Learned estimates of DFT results:

We ran ML-r2SCAN+rVV10 on DyMo4NaSe10Si (space group R-3m, rhombohedral) (at a temperature of 300 K) and found that its median lifetime of the phonons responsible for heat conduction is 14.5 ps.
We ran ML-r2SCAN on zircon O4TbV (at a temperature of 300 K) and found that its median lifetime of the phonons responsible for heat conduction is 11.9 ps.
When MnTe4Y2 (space group Fd-3m, cubic) (at a temperature of 300 K) is calculated with ML-r2SCAN+rVV10, the median lifetime of the phonons responsible for heat conduction is 42 ps.
We ran ML-r2SCAN+rVV10 on Na2Pt3S4 (space group Fmmm, orthorhombic) (at a temperature of 300 K) and found that its median lifetime of the phonons responsible for heat conduction is 8.3 ps.
We ran ML-r2SCAN+U on BaMgNi(PO4)2 (space group P-1) (at 300 K) and found that its median lifetime of the phonons responsible for heat conduction is 7.0 ps.
We ran ML-r2SCAN+rVV10 on S4Sm2Zn (space group P-1, triclinic) (at a temperature of 300 K) and found that its median lifetime of the phonons responsible for heat conduction is 17.2 ps.
We ran ML-r2SCAN+U on AlCrK2O4 (space group P4mm, tetragonal) (at a temperature of 300 K) and found that its median lifetime of the phonons responsible for heat conduction is 4.3 ps.
When Bi2GeO5 (space group P2_1/c, monoclinic) (at a temperature of 300 K) is calculated with ML-r2SCAN, the median lifetime of the phonons responsible for heat conduction is 6.3 ps.
We ran ML-r2SCAN on C15H26O3S (space group P1) (at 300 K) and found that its median lifetime of the phonons responsible for heat conduction is 4.2 ps.
We ran ML-r2SCAN on NaO6OsSr2 (space group P2_1/c, monoclinic) (at a temperature of 300 K) and found that its median lifetime of the phonons responsible for heat conduction is 7.5 ps.
When C14H12Br2O2 (space group P-1) (at 300 K) is calculated with ML-r2SCAN+rVV10, the median lifetime of the phonons responsible for heat conduction is 6.0 ps.
When Ba3HoO6Rh (space group R-3c, rhombohedral) (at a temperature of 300 K) is calculated with ML-r2SCAN, the median lifetime of the phonons responsible for heat conduction is 12.4 ps.
When CoGeTe3 (space group R-3) (at 300 K) is calculated with ML-r2SCAN+rVV10, the median lifetime of the phonons responsible for heat conduction is 46 ps.
When CrF5Mg (space group C2/c, monoclinic) (at a temperature of 300 K) is calculated with ML-r2SCAN+U, the median lifetime of the phonons responsible for heat conduction is 1.39 ps.
We ran ML-r2SCAN+rVV10 on Ba2Se2SiTe2 (space group P2_1/m, monoclinic) (at a temperature of 300 K) and found that its median lifetime of the phonons responsible for heat conduction is 10.7 ps.
When CeNbO4 (space group I4_1/amd, tetragonal) (at a temperature of 300 K) is calculated with ML-r2SCAN, the median lifetime of the phonons responsible for heat conduction is 7.0 ps.